Machine-learning estimates, not calculations

surrogate r2SCAN+rVV10 run on orthorhombic Ca₂Si(001)/hexagonal CuI(112̄0) interface finished: work of separation per unit area = 1.12 J/m^2
surrogate r2SCAN+rVV10 run on cubic YMg(100)/hexagonal NbN(101̄0) interface finished: work of separation per unit area = 3 J/m^2